Machine-learning estimates for real and hypothetical materials (not simulated directly)

At the ML-HSE06 hybrid DFT level, Na2LiPaS4 (P2/m) shows a predicted spin-orbit-corrected direct band-gap energy of 2.6 eV. At the ML-r2SCAN+rVV10 level, Cs2RbLi3Be3I12 (P-1) shows a predicted spin-orbit-corrected direct band-gap energy of 4.1 eV. According to ML-HSE06 hybrid DFT, MgHg2ZnTe4 (I-4) has a predicted spin-orbit-corrected direct band-gap energy of 1.0 eV. At the ML-r2SCAN meta-GGA level, Y16MnGa15O48 (P1) shows a predicted spin-orbit-corrected direct band-gap energy of 1.4 eV.